compound	symmetry	method	K [GPa]
Cu6ZnAs	P4/mmm	ML-DFT (r2SCAN)	139
Ga4Rh3Y	P4/mmm	ML-DFT (r2SCAN)	136
Ni5SrSb2	Immm	ML-DFT (r2SCAN)	102
Mg2CoCuO6	P-1	ML-r2SCAN+U	144
C5H9LiO2	P21/c	ML-r2SCAN+rVV10	10
Os3Hf3Si8	Pmm2	ML-DFT (r2SCAN)	184
Na12GePt3O14	Cmce	ML-DFT (r2SCAN)	79
SrSnP2O8	C2/m	ML-DFT (r2SCAN)	64
GeNCl	C2/m	ML-r2SCAN+rVV10	20
Gd5Ge3O	P63/mcm	ML-DFT (r2SCAN)	81
ZrCr2NiO6	R3	ML-r2SCAN+U	206
C22H24O4S2	P-1	ML-r2SCAN+rVV10	11
Pb3AuNi	P21/m	ML-DFT (r2SCAN)	57
Zn2MgSr2	Cmmm	ML-DFT (r2SCAN)	27
AgTaW2C	P4/mmm	ML-DFT (r2SCAN)	251
sodium orthogermanate	P-1	ML-DFT (r2SCAN)	58
Al3CoMg4	P4/mmm	ML-DFT (r2SCAN)	61
SnCo2C	P63/mmc	ML-DFT (r2SCAN)	175
AlZn4La5	P4/mmm	ML-DFT (r2SCAN)	49
Y4SiGe2	I-42d	ML-DFT (r2SCAN)	69
ClCaRhZn	R3m	ML-r2SCAN+rVV10	44
Zr3Cu4SiO12	Pmm2	ML-r2SCAN+rVV10	139
Pd2MgSc2	P4/mbm	ML-DFT (r2SCAN)	95
AgScCaTe3	P21/m	ML-r2SCAN+rVV10	41